Values estimated by a neural network for real and hypothetical materials

| Compound | Space group | Functional | Remark | Highest phonon wavenumber at q = 0 (without LO–TO splitting) [1/cm] |
|---|---|---|---|---|
| Y3Ti3Cu16Pd3 | Pm | ML-DFT (r2SCAN) | without LO-TO splitting | 296 |
| Bi4 La3 Pd3 | I4̄3d | ML-r2SCAN+rVV10 | without LO-TO splitting | 138 |
| CuScSe2 | I-42d | ML-HSE06+D3 | without LO-TO splitting | 287 |
| CdSn4S5 | R-3m | ML-r2SCAN+rVV10 | without LO-TO splitting | 240 |
| Ni1 Te2 Zr6 | P6̄2m | ML-DFT (r2SCAN) | without LO-TO splitting | 231 |
| As1 Bi1 Sn1 Zr2 | P2₁/m | ML-r2SCAN+rVV10 | without LO-TO splitting | 246 |
| Al1 P1 Se1 Zn1 | R3m | ML-DFT (r2SCAN) | without LO-TO splitting | 427 |
| O3 Sc1 V1 | P2₁/m | ML-r2SCAN+U | without LO-TO splitting | 702 |
| Hg1 S3 Zn2 | Fdd2 | ML-r2SCAN+rVV10 | without LO-TO splitting | 334 |
| NiSbS | P213 | ML-DFT (r2SCAN) | without LO-TO splitting | 303 |
| SiSeO | P21/c | ML-r2SCAN+rVV10 | without LO-TO splitting | 1046 |
| YWO4 | Cmmm | ML-r2SCAN+U | without LO-TO splitting | 823 |